crystal & symmetry & theory & energy of the next same-spin conduction band above the lowest conduction band [eV] \\
\hline
Ni(NH3)4(SeCN)2 & C2/m & ML-r2SCAN+rVV10 & 0.14 \\
Ba1 Ni4 O8 & C2/m, No. 12 & ML-r2SCAN+U & 0.09 \\
DyCu3Gd4O12 & I-4m2 & ML-r2SCAN+U & 0.16 \\
Tl2Ag2NpS4 & C2/m & ML-DFT-r2SCAN & 0.04 \\
Cu1 Ni2 O24 P6 Ti3 & R3, No. 146 & ML-r2SCAN+U & 0.21 \\
Ag2 Cs1 F6 Pu1 & P2$_{1}$/c, No. 14 & ML-DFT-r2SCAN & 0.80 \\
Br2 Ni1 O6 Se2 Sr2 & P2$_{1}$/c, No. 14 & ML-r2SCAN+U & 0.00 \\
Cs2Tl2UTe4 & C2/m & ML-r2SCAN+rVV10 & 0.13 \\
ScCrO2Br2 & Pmm2 & ML-r2SCAN+U+rVV10 & 0.41 \\
Ag6 Co1 F8 & P$\bar{3}$1m, No. 162 & ML-DFT-r2SCAN & 1.99 \\
CaLuReO6 & P31c & ML-DFT-r2SCAN & 0.04 \\
EuSnBr4 & C2 & ML-r2SCAN+rVV10 & 0.48 \\
Co3 Fe1 Ge8 O24 Pb4 & P1, No. 1 & ML-r2SCAN+U & 0.17 \\
Cr2 O24 P6 Sb1 Zr3 & P1, No. 1 & ML-r2SCAN+U & 0.14 \\
Co2 Cr2 Ge1 O8 Pb1 & P$\bar{1}$, No. 2 & ML-r2SCAN+U & 0.06 \\
SrV2F12 & C2/c & ML-r2SCAN+U & 0.00 \\
C8H7Co2O6Cr & Cc & ML-r2SCAN+rVV10 & 0.00 \\
LiRbIrF6 & C2/c & ML-DFT-r2SCAN & 0.00 \\
Ni(OH)F & R3m & ML-r2SCAN+U+rVV10 & 0.58 \\
Ca1 O7 P2 V1 & P2$_{1}$/c, No. 14 & ML-r2SCAN+U & 0.29 \\
Ac2CoPdO6 & P21/c & ML-r2SCAN+U & 0.03 \\
Hf2MoO6 & P42/mnm & ML-r2SCAN+U & 0.03 \\
Bi1 H8 Mn3 & P4$_{3}$32, No. 212 & ML-r2SCAN+U & 0.10 \\
Ca1 Cl6 Rb2 V1 & C2/m, No. 12 & ML-r2SCAN+U+rVV10 & 0.06 \\
Cu3 Dy1 O20 Ti4 V3 Zn2 & P1, No. 1 & ML-r2SCAN+U & 0.04 \\
Ca1 Mn1 O6 Sr1 Ti1 & P4mm, No. 99 & ML-r2SCAN+U+rVV10 & 0.34 \\
Rb10Cu3BiIF21 & C2/m & ML-DFT-r2SCAN & 0.03 \\
Hf1 Np2 Se7 Zr1 & P1, No. 1 & ML-DFT-r2SCAN & 0.08 \\
Cs2 Ni2 O12 W3 & C2/c, No. 15 & ML-r2SCAN+U & 0.01 \\
Br6 Ra2 V1 & P2$_{1}$/c, No. 14 & ML-r2SCAN+U+rVV10 & 0.01 \\
C$_{12}$H$_{28}$F$_{2}$CuN$_{4}$O$_{10}$ & P$\bar{1}$, No. 2 & ML-r2SCAN+rVV10 & 1.64 \\
F6 Mn2 Sr1 & C2/m, No. 12 & ML-r2SCAN+U & 1.98 \\